Rough figures, taken from calculations and perturbed at random.

The change in the band discontinuities ΔEv and ΔEc (InAs minus GaSb) that approximate r²SCAN assigns to the InAs/GaSb(001) heterojunction with an interfacial B_Ga defect (1.33×10¹⁴/cm²) is -0.02 eV.
[approximate r2SCAN (VASP, relaxed)] The change in electron Schottky barrier height for As_Si in the film at the a-Ti0.50Si0.50/Si interface (sample 6, site 13, neighbors: 6 Ti, 2 Si) is about 0.2 eV.
For diffusion of Ti-site Zn via Ti vacancies in rock-salt titanium monocarbide (remark: The search reached its limit of time before it had tried every likely hop, so a lower path is likelier than usual; The C atoms round a vacancy of Ti can bond to each other in many ways, of which a search meets only some), approximate r²SCAN gives the highest transition-state energy among solute hops as about 3.6 eV.
Density functional theory with approximate HSE puts the binding energy (neutral pair from neutral constituents, positive if bound) for In on Hf's site next to Mg on Hf's site in monoclinic HfO2 (P21/c) (remark: the host may rearrange around In_Hf–Mg_Hf(0)) at 1.15 eV.
The approximate HSE functional places the interface segregation energy E_seg with respect to bulk Si for Si0.75Ge0.25 on (110) Si with Sn substitution for either Ge or Si at the interface (1.19×10¹⁴/cm²) (remark: the alloy is an ordered stand-in) at 0.0 eV.
For S in place of As at the interface of Al0.5Ga0.5As on GaAs(001) (0.78×10¹⁴ per cm²), the approximate r²SCAN ΔE_seg (Al0.5Ga0.5As bulk → interface) is about 0.0 eV.
Approximate HSE predicts the barrier to migration in the [0 0 1] direction for He_{i} migration in wurtzite aluminum nitride (neutral) to be 1.81 eV.
For the conduction band offset (GaAs relative to Ge) of the GaAs/Ge(001) heterointerface, approximate HSE yields about -0.11 eV.
The short answer is that the approximate r²SCAN minimum segregation energy for Sb in Ni at 600 K is -1.43 eV.
According to approximate HSE, the binding energy (neutral pair from neutral constituents, positive if bound) for Be on Si's site next to Ti on Si's site in 4H-SiC (P63mc) equals 0.48 eV.
For the binding energy (neutral pair from neutral constituents, positive if bound) for Au_{Si}–In_{Si} in diamond cubic silicon (Fd-3m), the approximate HSE value is 2.0 eV.
Property: metastable (1+/0) CTL above the VBM; system: C_{Ga}–H_{i} in hexagonal gallium(III) nitride; approximate HSE value: 1.61 eV.
